Surrogate-model predictions

Compound, Theory, Interface separation energy [J/m2]
Ti3Se4(11-20) grown on Pt2Ge3(001), ML-r2SCAN+rVV10, 0.97